Surrogate-model predictions

surrogate r2SCAN+rVV10 gives rhombohedral GeTe(11-20) deposited on delafossite CuCrO2(1-102) a work of separation of 0.84 J/m².

surrogate r2SCAN+rVV10 gives cubic SnTe(100) deposited on cubic GaAs(100) a work of separation of 0.68 J/m².

surrogate r2SCAN+rVV10 gives Bi(0001) on B-ended ScB2(0001) (aluminium diboride structure) (remark: this method has passed no lab check, and failed one on pairs that react) a work of separation of 1.57 J/m².

surrogate r2SCAN+rVV10 predicts that orthorhombic OsP2(101) deposited on orthorhombic SrSnO3(101) has a work of separation of 1.99 J/m².

surrogate r2SCAN+rVV10 predicts that hexagonal Sr(0001) deposited on L12 ScRh3(111) has a work of separation of 2.34 J/m².

surrogate r2SCAN+rVV10 predicts that hexagonal NbAu2(11-20) deposited on hexagonal Be(0001) has a work of separation of 3.76 J/m².

surrogate r2SCAN+rVV10 gives trigonal Zr5Te6(11-20) deposited on cubic PbS(111) (remark: this method failed a lab check: work of separation) a work of separation of 0.83 J/m².

surrogate r2SCAN+rVV10 gives monoclinic BaBiO3(10-1) deposited on tetragonal ZrO2(100) a work of separation of 1.88 J/m².

surrogate r2SCAN+rVV10 gives chalcopyrite-type CuPN2(101) deposited on hexagonal BeO(11-20) a work of separation of 0.95 J/m².

surrogate r2SCAN+rVV10 predicts that half-Heusler YPtSb(100) deposited on hexagonal LaBr3(11-20) has a work of separation of 0.55 J/m².

surrogate r2SCAN+rVV10 gives monoclinic Ga2O3(100) deposited on cubic GeTe(100) a work of separation of 0.42 J/m².

surrogate r2SCAN+rVV10 gives L12 Ni3Si(100) deposited on cubic Ge(111) (remark: this method failed a lab check: work of separation) a work of separation of 3.21 J/m².

surrogate r2SCAN+rVV10 predicts that rock-salt PaN(100) deposited on trigonal HfTe2(0001) has a work of separation of 1.44 J/m².

surrogate r2SCAN+rVV10 predicts that Pm-3m LaZn(110) on Pm-3m AuZn(110) has a work of separation of 2.41 J/m².

surrogate r2SCAN+rVV10 predicts that cubic Cs2GeF6(110) deposited on tetragonal NiSi3P4(100) has a work of separation of 0.18 J/m².

surrogate r2SCAN+rVV10 predicts that tetragonal TaAs(001) deposited on monoclinic Nb2O5(111) (remark: this method failed a lab check: work of separation) has a work of separation of 2.78 J/m².